Rough figures, taken from calculations and perturbed at random

m-zirconia, Ge_Zr–C_O | approximate HSE06 | association energy for C_O[2-] + Ge_Zr[0] → (C_O–Ge_Zr)[2-] (positive = bound): 1.43 eV
monoclinic hafnium oxide, Si_Hf–In_Hf | approximate HSE06 (remark: the host may rearrange around In_Hf–Si_Hf(+2); the host may rearrange around In_Hf(+1)) | association energy for In_Hf[1+] + Si_Hf[1+] → (In_Hf–Si_Hf)[2+] (positive = bound): 0.46 eV